crystal  space group  system  theory  50% quantile of the κ<sub>L</sub>-weighted phonon frequency distribution [cm^-1]
Nd<sub>2</sub>ZnPtO<sub>6</sub>  P2<sub>1</sub>/c  at 300 K  ML-DFT-r2SCAN  53.2
Cs<sub>2</sub>ZnF<sub>4</sub>  R3m  at 300 K  ML-r²SCAN+rVV10  30.3
Cs<sub>2</sub>CuAs  Cmcm  at 300 K  ML-r²SCAN+rVV10  26.9
MgInAlF<sub>6</sub>  P312  at 300 K  ML-DFT-r2SCAN  113
CaZn<sub>2</sub>(AsO<sub>4</sub>)<sub>2</sub>  P-1  at 300 K  ML-DFT-r2SCAN  44.2
NaCa<sub>2</sub>ScO<sub>4</sub>  Cmmm  at 300 K  ML-DFT-r2SCAN  99
RbLaTe<sub>4</sub>  P4/nbm  at 300 K  ML-r²SCAN+rVV10  31.0
Zn2P2S6  R-3  at 300 K  ML-r²SCAN+rVV10  37.6
Bi16HfSn15O56  R-3  at 300 K  ML-DFT-r2SCAN  37.1
LiLaCe2N4  P222  at 300 K  ML-DFT-r2SCAN  52.8
CsTlO<sub>2</sub>  R-3m  at 300 K  ML-DFT-r2SCAN  58.7
Cu<sub>2</sub>CdSiTe<sub>4</sub>  I-42m  at 300 K  ML-r²SCAN+rVV10  28.7
Sm2GeO4Te  Pbcm  at 300 K  ML-DFT-r2SCAN  51.7
CsSmGeSe3  Cmcm  at 300 K  ML-r²SCAN+rVV10  37.9
Ca5ZnGe3Sb6As2  Aea2  at 300 K  ML-DFT-r2SCAN  35.0
Ca<sub>2</sub>BeSb<sub>2</sub>  I-42d  at 300 K  ML-DFT-r2SCAN  51.3
AlOCl (aluminum oxychloride)  Pmmn  at 300 K  ML-r²SCAN+U+rVV10  95
Ca<sub>3</sub>Sn<sub>2</sub>Fe(CO<sub>3</sub>)<sub>6</sub>  P-1  at 300 K  ML-r²SCAN+U  50.0
langasite-type strontium gallium germanate  -  at 300 K  ML-DFT-r2SCAN  53.3
SFeO<sub>2</sub>  P6<sub>3</sub>/mmc  at 300 K  ML-r²SCAN+U  71.1
Mg<sub>2</sub>In<sub>2</sub>Se<sub>5</sub>  P-3m1  at 300 K  ML-r²SCAN+rVV10  45.4
LaPO4  P21/c  at 300 K  ML-DFT-r2SCAN  62.2
SnCu<sub>2</sub>SiTeS<sub>3</sub>  P1  at 300 K  ML-DFT-r2SCAN  26.8
Ni<sub>2</sub>(SF<sub>4</sub>)<sub>3</sub>  R-3  at 300 K  ML-r²SCAN+U  39.6
Cu3Ni(OH)6F2  P-3m1  at 300 K  ML-r²SCAN+rVV10  63.3
NaSr<sub>4</sub>SiS<sub>4</sub>  I-4  at 300 K  ML-DFT-r2SCAN  41.5
Ti2Ni2GaSb  I-42d  at 300 K  ML-DFT-r2SCAN  72.2
Mg<sub>6</sub>ZrSiO<sub>10</sub>  P6<sub>3</sub>mc  at 300 K  ML-DFT-r2SCAN  90
Nb<sub>2</sub>Ir<sub>2</sub>GaBi  Cm  at 300 K  ML-DFT-r2SCAN  53.9
YCr(PO4)2  P-3m1  at 300 K  ML-r²SCAN+U  107
Hf2MoO6  P-1  at 300 K  ML-r²SCAN+U  78.8
KSn<sub>4</sub>(TaO<sub>4</sub>)<sub>3</sub>  R3c  at 300 K  ML-DFT-r2SCAN  35.8